Estimated by a model fitted to DFT

compound, functional, remark, work of separation [J/m²]
MoSe2 (0001) with an YGe (001) overlayer, surrogate r2SCAN+rVV10, this method failed a lab check: work of separation, 0.7
PaIr3 (100) with a WN (10-10) overlayer, surrogate r2SCAN+rVV10, -, 2.89